{"formula": "triclinic Ni₂ZnSO₆", "sg": "#1", "xc": "ML-DFT-r2SCAN", "hole mass [m_e]": 6}
{"formula": "tetragonal Mn₃Pd₄Ge", "sg": "#139", "xc": "ML-DFT-r2SCAN", "shear modulus [GPa]": 52}
{"formula": "Cu(001) on Pt₂Si(100)", "xc": "ML-r2SCAN+rVV10", "remark": "this method failed a lab check", "work of separation [J/m²]": 3.2}
{"formula": "V5Cu25S8", "sg": "I4/m", "case": "(110) surface", "xc": "ML-DFT-PBEsol", "work function [eV]": 4.5}